Machine-learning estimates, not calculations

crystal & symmetry & case & method & result \\
\hline
m-ZrO$_2$ & - & O$_{\mathrm{i}}$–Mo$_{\mathrm{Zr}}$ & ML-hybrid DFT (HSE06) & E$_{bind}$ for (Mo$_{\mathrm{Zr}}$–O$_{\mathrm{i}}$)$^{••}$ from Mo$_{\mathrm{Zr}}^{••}$ + O$_{\mathrm{i}}^{×}$ (isolated defects minus complex) -0.14 eV \\
zinc-blende Si$_{0.5}$Ge$_{0.5}$ & F$\bar{4}$3m, cubic & S$_{\mathrm{Si}}$–Ga$_{\mathrm{Ge}}$, an ordered alloy & ML-hybrid DFT (HSE06) & E$_{bind}$ for Fermi level in the middle of the gap (isolated defects minus complex) 1.05 eV \\
ZnO & - & Na$_{\mathrm{i}}$–Mn$_{\mathrm{i}}$ & ML-estimated hybrid DFT (HSE06) & E$_{bind}$ for Fermi level in the middle of the gap (isolated defects minus complex) -0.61 eV \\
ordered Hf$_{0.5}$Zr$_{0.5}$O$_2$ & Pc, monoclinic & W$_{\mathrm{Hf}}$–B$_{\mathrm{Zr}}$, an ordered alloy & ML-estimated hybrid DFT (HSE06) & E$_{bind}$ for (B$_{\mathrm{Zr}}$–W$_{\mathrm{Hf}}$)′′′ from B$_{\mathrm{Zr}}$′ + W$_{\mathrm{Hf}}$′′ (isolated defects minus complex) 0.2 eV \\
InGaZnO$_4$ & P2/m, monoclinic & Sn$_{\mathrm{Ga}}$–Ge$_{\mathrm{Zn}}$, an ordered alloy & ML-estimated hybrid DFT (HSE06) & E$_{bind}$ for Fermi level at the valence band maximum (isolated defects minus complex) -0.7 eV \\
cubic Sc2O3 & Ia-3 & Ga on O's site next to Na on Sc's site & ML-hybrid DFT (HSE06) & E$_{bind}$ for (Ga$_{\mathrm{O}}$–Na$_{\mathrm{Sc}}$)′′′ from Ga$_{\mathrm{O}}$′ + Na$_{\mathrm{Sc}}$′′ (isolated defects minus complex) -0.38 eV \\
quartz (SiO$_2$) & P3$_2$21, trigonal & C$_{\mathrm{O}}$–Ba$_{\mathrm{Si}}$ & ML-estimated hybrid DFT (HSE06) & E$_{bind}$ for (Ba$_{\mathrm{Si}}$–C$_{\mathrm{O}}$)$^{••}$ from Ba$_{\mathrm{Si}}^{×}$ + C$_{\mathrm{O}}^{••}$ (isolated defects minus complex) 7.25 eV \\
ZrSiO4 & I41/amd & Na on Zr's site next to a vacancy of Zr & ML-estimated hybrid DFT (HSE06) & E$_{bind}$ for (Na$_{\mathrm{Zr}}$–Vac$_{\mathrm{Zr}}$)$^{×}$ from Na$_{\mathrm{Zr}}$′ + Vac$_{\mathrm{Zr}}^{•}$ (isolated defects minus complex) 1.56 eV \\
β-Ga2O3 & C2/m & interstitial Li next to interstitial O & estimated hybrid DFT (HSE06) & E$_{bind}$ for neutral defects (isolated defects minus complex) 1.56 eV \\
diamond-cubic Ge & Fd-3m & B on Ge's site next to interstitial Ni & ML-hybrid DFT (HSE06) & E$_{bind}$ for (B$_{\mathrm{Ge}}$–Ni$_{\mathrm{i}}$)′ from B$_{\mathrm{Ge}}$′ + Ni$_{\mathrm{i}}^{×}$ (isolated defects minus complex) 0.18 eV \\
monoclinic HfO$_2$ & - & Mn$_{\mathrm{i}}$–Sr$_{\mathrm{Hf}}$ & surrogate hybrid DFT (HSE06) & E$_{bind}$ for (Sr$_{\mathrm{Hf}}$–Mn$_{\mathrm{i}}$)$^{••}$ from Sr$_{\mathrm{Hf}}$′′ + Mn$_{\mathrm{i}}^{••••}$ (isolated defects minus complex) 2.47 eV \\
Si & - & Ag$_{\mathrm{Si}}$–Ag$_{\mathrm{Si}}$ & ML-hybrid DFT (HSE06) & E$_{bind}$ for neutral defects (isolated defects minus complex) 1.71 eV \\